Every entry in this file is a machine-learned estimate of what the listed functional would return, not a calculated or measured result. Some random noise has been added.

The predicted neutral complex binding energy for interstitial Ti paired with the Si_Se substitutional defect at nearest-neighbour distance in WSe2 (P63/mmc), using surrogate HSE06, is 2.14 eV.
The surrogate HSE06 pairwise binding energy for the Al_i defect paired with Te at a site normally held by O at nearest-neighbour distance in tetragonal SrTiO3 (remark: all defects neutral) is 0.6 eV.
Density functional theory with surrogate HSE06 puts the pair stabilization energy (energy saved by combining two neutral defects into a neutral complex) for an extra N atom between lattice sites as a nearest neighbour of the Re-on-Al substitution in Al2O3 (R-3c) at 3.7 eV.
For a defect pair in rutile TiO2 with Si at a site normally held by O next to one Te atom in place of a host O atom, surrogate HSE06 gives the neutral complex binding energy as -0.9 eV.
Surrogate HSE06 predicts the neutral-pair binding energy (positive when the pair is more stable than its separate neutral parts) for an interstitial Fe atom and a single Fe interstitial in adjacent positions in the zinc-blende GaP lattice to be 1.75 eV.
Q: What is the surrogate HSE06 binding energy (separated minus paired, all defects neutral) for the first-neighbour pair formed by the Nb interstitial and an extra Mo atom between lattice sites in zinc-blende InP? A: about 2.2 eV.
For the B-on-Ti substitution and one vanadium atom in an interstitial position on neighbouring sites in rutile TiO2, the binding energy (neutral pair relative to its separate neutral parts, positive if bound) at the surrogate HSE06 level of theory is 4.4 eV.
With the surrogate HSE06 functional, the defect-pair binding energy for interstitial Li immediately neighbouring a single Fe interstitial in quartz-type GeO2 (remark: all defects neutral) works out to 0.80 eV.
In the case of Pt at an interstitial site trapped at the Ce monovacancy in CeO2 (Fm-3m), the neutral complex binding energy from surrogate HSE06 is 5.9 eV.
The short answer is that the surrogate HSE06 pairing energy (isolated neutral defects minus neutral pair, positive if bound) for the nearest-neighbour configuration of substitutional Re on the Si site and the Cl_C substitutional defect in 3C-SiC is 2.2 eV.
System: a defect pair in rutile SnO2 with P occupying one O site next to the Hf_Sn substitutional defect (remark: all defects neutral); functional: surrogate HSE06; pairwise binding energy: -0.5 eV.
Here the binding energy (energy released when two neutral defects form a neutral pair) for the defect formed when the Al vacancy captures an interstitial Na atom in α-Al2O3 is given by surrogate HSE06 as about 9.6 eV.
Density functional theory with surrogate HSE06 puts the pair dissociation energy (energy needed to split the neutral pair into isolated neutral defects) for the 1NN complex of one Zr atom in an interstitial position with the S-on-O substitution in Ga2O3 (C2/m) at about -0.5 eV.
With surrogate HSE06, the binding energy (cost of moving the two defects far apart, all species neutral) for an extra Zn atom between lattice sites in the first coordination shell of La substituting for In in crystalline InGaZnO4, with Ga and Zn ordered in rows is 0.20 eV.
Next is a complex of a vacant Si site and the Sr_Zr substitutional defect at nearest-neighbour separation in zircon, ZrSiO4, where surrogate HSE06 puts the binding energy (separated minus paired, all defects neutral) at 3.1 eV.
Turning to interstitial Pt as a nearest neighbour of Pd substituting for B in cubic BN (remark: all defects neutral), the surrogate HSE06 pair binding energy amounts to 3.3 eV.
Applied to a complex of an extra Ni atom between lattice sites and Se substituting for O at nearest-neighbour separation in α-Al2O3, surrogate HSE06 gives the pairing energy (isolated neutral defects minus neutral pair, positive if bound) as 0.25 eV.
